Machine-learning estimates, not calculations

compound; functional; ideal work of separation (W_sep) [J/m2]
Ag3Sn (001)/ScS (100) junction; ML-estimated r2SCAN+rVV10; 1
Pt3Ge (101)/LaCu2 (0001) junction; ML-estimated r2SCAN+rVV10; 3.34